the AlAs$_{0.9375}$P$_{0.0625}$/Si$_{0.65625}$Ge$_{0.34375}$ heterojunction (substrate: Ge(110)) was studied in ML-HSE06+SOC, where its estimated band gap E$_{g}$ of AlAs$_{0.9375}$P$_{0.0625}$ equals 1.94 eV.
Within ML-r2SCAN+U shifted to the HSE06 gap, monoclinic MoMn$_{2}$MgO$_{6}$ (P2$_{1}$, #4) is found to have a lowest photon energy with direct absorption coefficient α$_{dir}$ ≥ 1 μm⁻¹ of 2.33 eV.